Throughout this document, values are a machine-learned model's estimates of what the named functional would produce, not calculations or measurements. Some random noise has been added.

The surrogate r2SCAN prediction for the segregation energy (minimum dopant energy over interface sites minus its energy within the semiconductor) of the Sb-on-Si substitution at the interface that Si(110) forms with TaRh3 (relaxed from COD 1537859) (remark: an idealized interface) is -1.2 eV.
Property: defect-defect binding energy; system: the O_C substitutional defect next to As occupying one C site in 4H-SiC (remark: all defects neutral); surrogate HSE06 value: about 0.7 eV.
In the surrogate r2SCAN description of Ir(001)/baddeleyite-type ZrO2(-111) with 10.1 atoms/nm² of H between film and substrate (remark: not checked against measurements), the work of separation after relaxation is 0.24 J/m².
The work of separation after relaxation obtained with surrogate r2SCAN+rVV10 for the Ta(110)/MoN(10-10) (δ-MoN structure) junction incorporating H at a coverage of 0.56 ML (remark: this method has passed no lab check, and failed one on pairs that react) is 3.1 J/m².
The surrogate r2SCAN prediction for the segregation energy (final minus initial energy as the dopant leaves the semiconductor interior for the best interface site) of Se on the Si sublattice at the boundary between Si(111) and a film of Mg (remark: an idealized interface) is -3.2 eV.
The surrogate HSE06 number for the defect-pair binding energy of a pair of adjacent defects in ZrO2 (P21/c) comprising the Na_i defect and the Pd_i defect (remark: all defects neutral) is 0.89 eV.
For reference, the surrogate HSE06 complex binding energy (sum of the two neutral formation energies minus that of the neutral pair) for B at a site normally held by Si adjacent to a single C atom replacing Si in SiGe, ordered as zinc blende (the real alloy is random) is -0.4 eV.
In the case of a film of Mg(0001) on MgO(001) (rock salt structure) with an amount of Mn equivalent to 1.22 ML at the interface (remark: not checked against measurements), the relaxed separation work (lower of the values for leaving the impurity on the film or on the substrate) from surrogate r2SCAN is about 0.75 J/m².
Question: For an interstitial Cr atom at the La3In/Si(001) interface (remark: an idealized interface), what is the interface segregation energy in surrogate r2SCAN? Answer: -2.1 eV.
The work of separation after relaxation that surrogate r2SCAN+rVV10 assigns to the Al(001)/C54-type TiSi2(111) boundary decorated with O at a coverage of 1.12 ML (remark: this method has passed no lab check, and failed one on pairs that react) is 0.3 J/m².
